Estimates, from a fitted model

Each compound, then its ML-estimated room-temperature thermal conductivity [W/(cm K)]
Ge₀.₀₂Si₀.₉₈C: 1.94
KLi3Se2: 0.0333
Sn₂PdSr [Cmcm]: 0.194
PrNaGeO₄ [P2₁/m]: 0.0243
KLaMo₂S₈: 0.0135
Te₂Sn: 0.0166
BiKB₄S₈: 0.0142
BiGdCu: 0.0224
Ag3KS2: 0.00470
SrSbPbS₃F: 0.0072
CdAg₂GeO₄: 0.0152
Ca₁.₀₀₄Mg₀.₉₈₂Fe₀.₀₁₁Mn₀.₀₀₃C₁.₈Si₀.₂O₆: 0.0495
Cu₀.₄₅Ag₀.₄₂₅Na₀.₀₇₅InTe₂: 0.0126
AgNb₀.₈Cr₀.₂F₆: 0.0069
RhInSc₂: 0.311
Ge₉Pb₇S₂₀: 0.0078
BeAl₁.₉₈Cr₀.₀₂O₄: 0.286
InGdBa₂S₅: 0.0099
CaGa2As2: 0.0486
SmInSb2: 0.131
GaGe: 0.159
Sc0.9Yb1.1Si2O7 [C2/m]: 0.0485
CuAsSBr₂: 0.0093
CrGeS₃: 0.0358